Machine-learning estimates, not calculations

| Compound | Theory | Remark | Work of interfacial separation [J/m²] |
|---|---|---|---|
| YAg(100) (Pm-3m)/CuI(100) (F-43m) junction | surrogate r2SCAN+rVV10 | this method failed a lab check: work of separation | 1.54 |